WBaO3(100) surface in Pm-3m, cubic
functional: ML-r2SCAN
work function: 2.11 eV

Ca4CN4 in Pnma, orthorhombic
functional: ML-r2SCAN
energy of formation: -0.99 eV per atom